Estimates, from a fitted model

Columns: ML-estimated band gap energy [eV]; ML-estimated melting point [K]; ML-estimated Young modulus [GPa]
matlockite-type CeBrO, 3.07, 1790, 78
B3 Cd1 Rb1 S6, 3.13, 837, 25.4
As2 Ge1 S6, 2.45, 685, 26.6
K3Ta2FeS11, 1.65, 953, 27.7
Bi1 Er1 S9 W2, 1.40, 1241, 52
Cd<sub>0.95</sub>Ga<sub>0.05</sub>O, 2.71, 1543, 116
Li1 Mn1 S6 Sc3, 2.17, 1666, 82
Cl1 Gd1 O3 Se1, 4.97, 1237, 58
Sr₀.₇₅Ba₀.₂₅CrTeO₆ (P3̄1c, #163), 1.94, 1641, 118
Ba1 Hg1 S4 Si1, 3.36, 1247, 44.8
Cd0.94Hg0.06S, 2.20, 1570, 47.6
Si<sub>0.28</sub>Te<sub>0.22</sub>Pb<sub>0.72</sub>Se<sub>0.78</sub>, 0.80, 998, 40.0
InAs0.96F0.04S4, 2.71, 881, 28.4
lithium pertechnetate, 3.22, 721, 39.5
TlPr<sub>0.98</sub>Nd<sub>0.02</sub>Te<sub>2</sub>, 0.93, 1413, 46.0
Hg3AsSe4Cl, 2.15, 770, 34.9